Within ML-RPBE, the In2RuTi2 (211) surface [No. 139] is found to have a carbon adsorption energy calculated with the RPBE functional of 1.8 eV.
the Al2HfSi4C (021) surface [No. 63] was studied in an ML model of the study of adsorption in HSE06+D4 (starting from r2SCAN's structures), where its chlorine adsorption energy E_ads at the HSE06-D4 level equals -1.8 eV.